Crystal  Symmetry  Functional  Scalar surface stress ½ Tr f (positive if tensile) [N/m]
(010) SrCa2Si4O12 surface  P-1  ML-r2SCAN  0.25